Approximate values: calculated results with some random noise added.

The approximate HSE06 hybrid DFT prediction for the E_bind (> 0 is attractive) for E_F at the VBM of Al on Si's site next to C on Si's site in 4H-SiC (P63mc) is 0.72 eV.
Using approximate r2SCAN meta-GGA, we find that the max. E_TS over solute jumps for Ga migration by the vacancy mechanism in AlN (P63mc, wurtzite, on Al's site, paired with a vacancy of Al, charge -3) is about 1.4 eV.
The entry for Cu as an interstitial at the interface of InAs on GaSb(001) (1.33×10¹⁴ per cm²) records the approximate r2SCAN meta-GGA segregation energy E_seg from the InAs interior as 0.0 eV.
The segregation energy relative to bulk germanium for nitrogen replacing germanium or silicon at the interface between the Ge layer and the Si0.25Ge0.75(001) substrate (0.79×10¹⁴ per cm²) (remark: another sort of site lies lower; the alloy is an ordered stand-in), according to approximate r2SCAN meta-GGA, is about -0.1 eV.
For a nearest-neighbor F_O–Sc_Hf pair in HfZrO4 (HZO) (#7, an ordered alloy), we find the approximate HSE06 hybrid DFT acceptor level (0/-1) above E_v to be about 5.2 eV.
The short answer is that the approximate r2SCAN meta-GGA upper bound on the 3D migration barrier for Zr migration by the vacancy mechanism in Ga2O3 (C2/m, β-phase, on Ga's site, paired with a vacancy of Ga, charge -2) (remark: r2SCAN's barrier changed by -0.36 eV from the smaller supercell to the larger, so it may not be converged in the cell's size) is about 3.82 eV.
Note on the junction between In0.1875Al0.8125As0.625P0.375 and In0.25Al0.75As, (001) orientation, at the in-plane lattice constant of Al0.375Ga0.625As: conduction-band edge of the second layer above that of the first layer with approximate HSE06 with spin–orbit coupling is about 0.26 eV.
The E_c − E_F at the interface that approximate r2SCAN+rVV10 with HSE06 band edges assigns to Ta(110) on a NaF(001) substrate is 1.82 eV.
For I4/mmm WSi2(001) deposited on Fm-3m VN(100), the ideal work of separation at the approximate r2SCAN+rVV10 level of theory is about 1.45 J m⁻².
In this work, the metastable transition level (+5/+4) above E_v for a nearest-neighbor C_O–Zn_Ga pair in monoclinic gallium oxide (remark: the host may rearrange around C_O–Zn_Ga(+5); C_O–Zn_Ga(+5) may not be converged) at the approximate HSE06 hybrid DFT level is 2.2 eV.
Within the approximate r2SCAN meta-GGA approximation, the energy barrier for migration along [0 0 1] for Na migration by the interstitial mechanism in SiO2 (P3221, α-quartz, charge +1) takes the value about 0.7 eV.
For the conduction-band edge of the second layer above that of the first layer of the junction between In0.875Al0.125As and InAs0.125P0.875, (110) orientation, at the in-plane lattice constant of InAs0.125P0.875, approximate HSE06 with spin–orbit coupling yields about -0.05 eV.
